Read every value below as a machine-learned estimate of what the stated method would give, not as a calculation or measurement. Some random noise has been added.

Turning to Ge containing Mo at an interstitial site attached to a complex of one vacancy and three Te on adjoining lattice sites, the surrogate HSE06 trapping energy (energy released when the neutral cluster binds one more neutral interstitial) amounts to 1.4 eV.
For the association energy (energy released on pairing, with all species neutral) of Te at a site normally held by Ge and the Hf-on-Ge substitution in adjacent positions in the Ge lattice, surrogate HSE06 yields 1.6 eV.
For the pairwise binding energy for one Sb atom in place of a host Si atom and substitutional Te on neighbouring sites in silicon (remark: all defects neutral), the surrogate HSE06 value is 0.14 eV.
For the nearest-neighbour pair of an empty Si lattice site and vanadium on a host lattice site in silicon, we find the surrogate HSE06 neutral complex binding energy to be 2.67 eV.
Density functional theory with surrogate HSE06 puts the pair dissociation energy (energy needed to split the neutral pair into isolated neutral defects) for Fe at a site normally held by Ge paired with N at an interstitial site at nearest-neighbour distance in Ge at 1.84 eV.
System: an interstitial N atom held at a vacancy whose nearest neighbours include two Te in Ge (Fd-3m); functional: surrogate HSE06; incremental binding energy (separate cluster and interstitial minus the combined complex, all neutral): about 2.1 eV.
For SiGe, ordered as zinc blende (the real alloy is random) with a single Li atom replacing Ge sitting right next to the Pd-on-Ge substitution, we find the surrogate HSE06 binding energy (separated minus paired, all defects neutral) to be about 1.07 eV.
In the case of Re on the Ge sublattice directly beside the Hf interstitial in germanium, the association energy (energy released on pairing, with all species neutral) from surrogate HSE06 is about 2.4 eV.
Checked the surrogate HSE06 pair binding energy (neutral charge states, negative if unbound) for N at an interstitial site adjacent to a single vanadium interstitial in SiGe, ordered as zinc blende (the real alloy is random) and got 1.9 eV.
Turning to a vacancy whose nearest neighbours include two Zn in Si (Fd-3m) with an interstitial Zn atom attached (remark: all defects neutral), the surrogate HSE06 interstitial-to-cluster binding energy amounts to 3.6 eV.
The predicted total vacancy-dopant binding energy for a single S2ZnV defect in Ge (Fd-3m) (remark: all defects neutral), using surrogate HSE06, is 5.49 eV.
For the vacancy-dopant cluster Sb4V in germanium with a single W interstitial attached, we find the surrogate HSE06 neutral-interstitial binding energy to be 1.6 eV.
The surrogate HSE06 functional places the interstitial trapping energy (energy before capture minus energy after, neutral charge states throughout) for one W atom in an interstitial position attached to a monovacancy with three In substituted in its first shell in Si at 1.72 eV.
The surrogate HSE06 functional places the neutral-pair binding energy for a single Hf interstitial directly beside an interstitial Sc atom in Si (Fd-3m) at about 1.8 eV.
Entry for the Al_i defect held at a vacancy with one Sn on neighbouring lattice sites in Si: surrogate HSE06 attachment energy (one extra neutral interstitial joining a neutral cluster, positive if bound) = about 4.81 eV.
Next is Sb on a host lattice site adjacent to a single Sr atom replacing Ge in Ge, where surrogate HSE06 puts the neutral-pair binding energy at 1.4 eV.
Entry for the Ni-on-Si substitution directly beside substitutional Mg on the Si site in SiGe, ordered as zinc blende (the real alloy is random): surrogate HSE06 pair binding energy (neutral charge states, negative if unbound) = 0.2 eV.
